# Estimates from a network trained on simulations for known or invented materials (not simulated directly)

[ML-r2SCAN] iron tin ruthenium oxide FeSnRuO6 (space group P42nm, tetragonal), (100) slab: γ_surf = 1.30 J/m²
[ML-r2SCAN+rVV10] thallium sulfide Tl6S7 (space group P21/m, monoclinic), (102) slab: γ_surf = 0.34 J/m²
[ML-r2SCAN] intermetallic MnIrSn(131) slab (space group Cmcm, orthorhombic): γ_surf = 1.26 J/m²
[ML-r2SCAN] BaAl2GeN4(010) slab (space group Pmn21, orthorhombic): γ_surf = 1.06 J/m²
[ML-r2SCAN] BBe12 (space group I4/mmm), (001) surface: γ_surf = 1.82 J/m²
[ML-r2SCAN+rVV10] cesium tantalum bromide Cs2Ta3Br9 (space group C2/m, monoclinic), (201) slab: γ_surf = 0.17 J/m²
[ML-r2SCAN] gadolinium zirconium oxide GdZrO4 (space group P21/c, monoclinic), (001) slab: γ_surf = 1.04 J/m²
[ML-r2SCAN] YNi6As4 (space group P-6m2), (11-21) surface: γ_surf = 1.03 J/m²
[ML-r2SCAN+U+rVV10] WSeO6(104) slab (space group P-1, triclinic): γ_surf = 0.75 J/m²
[ML-r2SCAN] intermetallic Mn4Bi3(100) slab (space group C2/m, monoclinic): γ_surf = 0.50 J/m²
[ML-r2SCAN+rVV10] C13H8Br2ClN3O2 (space group P-1), (-111) surface: γ_surf = 0.14 J/m²
[ML-r2SCAN] Ca8BCl3F16(100) slab (space group Pmm2, orthorhombic): γ_surf = 0.50 J/m²
[ML-r2SCAN] ZrMoSi (space group Pnma), (112) surface: γ_surf = 2.39 J/m²
[ML-r2SCAN] neodymium osmium carbide Nd3OsC4 (space group Immm, orthorhombic), (101) slab: γ_surf = 1.36 J/m²
[ML-r2SCAN+rVV10] potassium rhodium telluride K2Rh3Te6 (space group C2/m, monoclinic), (100) slab: γ_surf = 0.39 J/m²
[ML-r2SCAN] lithium germanide Li13Ge3 (space group Amm2, orthorhombic), (013) slab: γ_surf = 0.65 J/m²
[ML-r2SCAN] vanadium gallium carbide V6Ga3C4 (space group P-31m, trigonal), (0001) slab: γ_surf = 1.41 J/m²
[ML-r2SCAN] lithium hafnium titanium oxide Li2Hf2Ti2O9 (space group P-3c1, trigonal), (0001) slab: γ_surf = 0.60 J/m²
[ML-r2SCAN+rVV10] I3Br(012) slab (space group P-1, triclinic): γ_surf = 0.15 J/m²
[ML-r2SCAN+rVV10] intermetallic Zn2NiAl(212) slab (space group P4/mmm, tetragonal): γ_surf = 1.47 J/m²
[ML-r2SCAN+rVV10] Fr2PBr5 (space group I4mm), (112) surface: γ_surf = 0.18 J/m²
[ML-r2SCAN+rVV10] molybdenum nitride Mo5N4 (space group Pmmn, orthorhombic), (112) slab: γ_surf = 2.91 J/m²
[ML-r2SCAN] Ca3MgRh8 (space group R3m), (11-20) surface: γ_surf = 1.65 J/m²
[ML-r2SCAN+rVV10] Cs2MgCdAs2 (space group P-4m2), (111) surface: γ_surf = 0.41 J/m²